Machine-learning estimates, not calculations

{"formula": "film of orthorhombic CaTi2O4(021) on zircon-type yttrium orthovanadate (100)", "xc": "estimated r2SCAN+rVV10", "remark": "this method failed a lab check: work of separation", "work of separation [J/m²]": 2.2}
{"formula": "film of fcc actinium(110) on orthorhombic lanthanum yttrium oxide (110)", "xc": "estimated r2SCAN+rVV10", "remark": "this method failed a lab check: work of separation", "work of separation [J/m²]": 1.3}
{"formula": "film of hexagonal scandium diboride (0001) on rhombohedral MgPSe3(0001)", "xc": "estimated r2SCAN+rVV10", "remark": "this method failed a lab check: work of separation", "work of separation [J/m²]": 2.7}
{"formula": "film of cubic scandium monosulfide (100) on α-Al(100)", "xc": "estimated r2SCAN+rVV10", "work of separation [J/m²]": 1.1}
{"formula": "P42/mnm MoO2(100) on P63/mmc Nb2AlC(0001)", "xc": "estimated r2SCAN+rVV10", "work of separation [J/m²]": 3.6}
{"formula": "film of tetragonal tungsten disilicide (001) on hexagonal Hf5Al3N(10-10)", "xc": "estimated r2SCAN+rVV10", "work of separation [J/m²]": 3.6}
{"formula": "R-3m PdCoO2(01-12) on P-3m1 AgScSe2(10-10)", "xc": "estimated r2SCAN+rVV10", "remark": "this method failed a lab check: work of separation", "work of separation [J/m²]": 1.2}
{"formula": "film of B2 HoRh(110) on hexagonal Hf5Ge3(10-10)", "xc": "estimated r2SCAN+rVV10", "work of separation [J/m²]": 3.3}